{"formula": "PdNiSe2", "sg": "P-1, No. 2", "xc": "ML-DFT-r2SCAN", "bulk modulus B0 [GPa]": 77}
{"formula": "Pm-3m Na3OCl(110)/I4/mcm SrS2(112) junction", "xc": "ML-r²SCAN+rVV10 with HSE06 band edges", "VBM of Na3OCl relative to SrS2 [eV]": -1.6}
{"formula": "Zn8PdZr3", "sg": "Pca21, No. 29", "xc": "ML-PBEsol+SOC", "resistivity ρ at 300 K [μΩ·cm]": 74}
{"formula": "Bi3PbMg5Li3", "sg": "R3m, No. 160", "case": "(11-20) surface plane", "xc": "ML-DFT-r2SCAN", "surface energy per unit area [J m⁻²]": 0.5}
{"formula": "La2GeTe4", "sg": "Pbam, No. 55", "case": "germanium antisite on the tellurium site", "xc": "ML-DFT-HSE06", "remark": "further charges may be stable", "acceptor level (0/-) above Ev [eV]": 0.5}
{"formula": "ReNi2O", "sg": "C2, No. 5", "xc": "ML-DFT-HSE06", "predicted E_gap [eV]": 0.0}
{"formula": "Ba4Sb6O19", "sg": "I23, No. 197", "case": "antimony-site sulfur, in the growth environment that most promotes this defect", "xc": "ML-r²SCAN with HSE06 band edges", "remark": "further charges may be stable", "formation energy for EF in the middle of the band gap [eV]": 3.4}
{"formula": "Al12La", "sg": "I4/mmm, No. 139", "xc": "ML-DFT-r2SCAN", "shear modulus G [GPa]": 34}